These calculated values have been blurred a little, so none is exact

[approximate HSE06] HfO2 (Pca21), Si replacing a Hf atom paired with a Ta_Hf substitution: defect-pair binding energy for Si_Hf(-1) + Ta_Hf(0) → Si_Hf–Ta_Hf(-1) = 0.45 eV
[approximate HSE06] 4H-SiC (P63mc), F_i defect and Ga substituting for Si side by side: binding energy with the Fermi level at mid-gap = -0.55 eV